Estimates, from a fitted model

# ML-estimated volume per atom [Å³]; ML-estimated formation enthalpy [eV per atom]; ML-estimated shear modulus [gigapascals]
Sn9Ir3Cl2 | 22 -0.45 39.1
K3Fe2S4 | 26 -1.10 11.8
monoclinic AlIn2Se4Br (space group C2/m, No. 12) | 28 -0.87 13.8
MoH7C4N2Cl6 | 15.2 -0.39 6.0
Cu3Mo | 12.8 0.16 60
Rb6Nd21S34Br | 26 -2.27 27.8
LiB14Ru | 7.8 -0.22 164
Sr3BN3 | 17.7 -1.04 24.0
MoCO2F3 | 13.9 -1.94 13.4
SrY2Be2PdO7 | 11.9 -3.06 78
Ba3Hg9W2O13 | 18.6 -1.54 21.4
Co2Li4O5Rb2 | 13.6 -1.71 23.0
LiCSeO3F3 | 13.3 -1.65 10.0
orthorhombic Sr4GaAs3O (space group Pbca, No. 61) | 26 -1.55 30.9
MoIr4S4F6 | 15.6 -1.16 26.4
TbB2Pt2 | 14.1 -0.76 49.3
Li5InSeS3 | 18.8 -1.33 22.5
CsErScCl7 | 29 -2.49 10.3
P2S5 | 25 -0.24 8.5
CaAu2F8 | 15.2 -1.95 11.7
orthorhombic AgH2C2S2N2Br0.01Cl0.99 (space group P212121, No. 19) | 15.7 -0.02 6.2
K2InAgSn2O5 | 18.5 -1.52 22.3
Mo3O10PTl5 | 17.7 -1.63 17.7
Ba2MgS3 | 28 -2.17 25.8